Rough figures, taken from calculations and perturbed at random

{"formula": "m-HfO₂", "case": "Hf vacancy paired with an interstitial H atom (V(Hf)–Hᵢ)", "xc": "approximate DFT-HSE06", "remark": "the host may rearrange around v_Hf–H_i(0); the host may rearrange around v_Hf(0)", "complex binding energy for neutral defects (> 0 is attractive) [eV]": 5.5}
{"formula": "4H-SiC", "case": "substitutional B impurity at the Si site paired with a substitutional Cl impurity at the C site (B(Si)–Cl(C))", "xc": "approximate DFT-HSE06", "complex binding energy for neutral defects (> 0 is attractive) [eV]": 4.25}
{"formula": "alpha-quartz SiO2", "sg": "P3221", "case": "C on O's site next to Hf on Si's site", "xc": "approximate DFT-HSE06", "remark": "C_O–Hf_Si(+2) may not be converged; the host may rearrange around C_O–Hf_Si(+2)", "complex binding energy for C(O)⁺² + Hf(Si)⁰ ⇌ (C(O)–Hf(Si))⁺² (> 0 is attractive) [eV]": 1.19}
{"formula": "GaN (gallium nitride)", "case": "substitutional Mg impurity at the Ga site paired with a substitutional Sc impurity at the Ga site (Mg(Ga)–Sc(Ga))", "xc": "approximate DFT-HSE06", "complex binding energy for Mg(Ga)⁰ + Sc(Ga)⁰ ⇌ (Mg(Ga)–Sc(Ga))⁰ (> 0 is attractive) [eV]": -0.01}
{"formula": "α-Al2O3", "sg": "R-3c", "case": "Ga on Al's site next to interstitial O", "xc": "approximate DFT-HSE06", "complex binding energy for Ga(Al)⁰ + Oᵢ⁻² ⇌ (Ga(Al)–Oᵢ)⁻² (> 0 is attractive) [eV]": 0.53}
{"formula": "β-Ga2O3", "sg": "C2/m", "case": "Mg on Ga's site next to a vacancy of Ga", "xc": "approximate DFT-HSE06", "remark": "Mg_Ga–v_Ga(-4) may not be converged; Mg_Ga–v_Ga can rearrange into a lower defect; v_Ga can rearrange into a lower defect", "complex binding energy for Mg(Ga)⁻¹ + V(Ga)⁻³ ⇌ (Mg(Ga)–V(Ga))⁻⁴ (> 0 is attractive) [eV]": -0.98}